1. Al6Ga6NiAs4Rh (space group P-3m1, No. 164): ML-DFT (r2SCAN) absorption cross section per particle volume (C_abs/V) for a small sphere immersed in water, 700 to 1350 nm 5.76 μm²/μm³
2. NiPt3Y2 (space group P63/mmc, No. 194): ML-DFT (r2SCAN) absorption cross section per particle volume (C_abs/V) for a small sphere immersed in water, 700 to 1350 nm 4.32 μm²/μm³
3. CoIr2Ge (space group P4/mmm, No. 123): ML-DFT (r2SCAN) absorption cross section per particle volume (C_abs/V) for a small sphere immersed in water, 700 to 1350 nm 4.10 μm²/μm³
4. BaSbZn2Al2 (space group P-3m1, No. 164): ML-DFT (r2SCAN) absorption cross section per particle volume (C_abs/V) for a small sphere immersed in water, 700 to 1350 nm 3.87 μm²/μm³
5. BaPt3In5 (space group Cmcm): ML-DFT (r2SCAN) absorption cross section per particle volume (C_abs/V) for a small sphere immersed in water, 700 to 1350 nm 4.65 μm²/μm³
6. Co2LaC2 (space group Fddd, No. 70): ML-DFT (r2SCAN) absorption cross section per particle volume (C_abs/V) for a small sphere immersed in water, 700 to 1350 nm 5.07 μm²/μm³
7. V2Mo2Al (space group C2/m): ML-DFT (r2SCAN) absorption cross section per particle volume (C_abs/V) for a small sphere immersed in water, 700 to 1350 nm 3.44 μm²/μm³
8. BaSrGe2 (space group Amm2): ML-DFT (r2SCAN) absorption cross section per particle volume (C_abs/V) for a small sphere immersed in water, 700 to 1350 nm 4.76 μm²/μm³
9. Ga3Nb4Sc8Ge2Sb (space group P4/mmm, No. 123): ML-DFT (r2SCAN) absorption cross section per particle volume (C_abs/V) for a small sphere immersed in water, 700 to 1350 nm 4.74 μm²/μm³
10. Fe7Nb4Zr2 (space group R-3m, No. 166): ML-DFT (r2SCAN) absorption cross section per particle volume (C_abs/V) for a small sphere immersed in water, 700 to 1350 nm 3.54 μm²/μm³
11. Fe14Zn5Y13La7Si28Ge (space group Pm, No. 6): ML-DFT (r2SCAN) absorption cross section per particle volume (C_abs/V) for a small sphere immersed in water, 700 to 1350 nm 5.01 μm²/μm³
12. Ga4Pt2TaHf (space group Amm2, No. 38): ML-DFT (r2SCAN) absorption cross section per particle volume (C_abs/V) for a small sphere immersed in water, 700 to 1350 nm 4.11 μm²/μm³
13. Ce2RhSi3 (space group P6/mmm): ML-DFT (r2SCAN) absorption cross section per particle volume (C_abs/V) for a small sphere immersed in water, 700 to 1350 nm 4.92 μm²/μm³
14. AlIr2Ba2 (space group Immm, No. 71): ML-DFT (r2SCAN) absorption cross section per particle volume (C_abs/V) for a small sphere immersed in water, 700 to 1350 nm 5.90 μm²/μm³
15. Zn2Ag3Sb (space group P4/mmm, No. 123): ML-DFT (r2SCAN) absorption cross section per particle volume (C_abs/V) for a small sphere immersed in water, 700 to 1350 nm 2.66 μm²/μm³
16. Al4Au4Y3 (space group I-43m, No. 217): ML-DFT (r2SCAN) absorption cross section per particle volume (C_abs/V) for a small sphere immersed in water, 700 to 1350 nm 5.84 μm²/μm³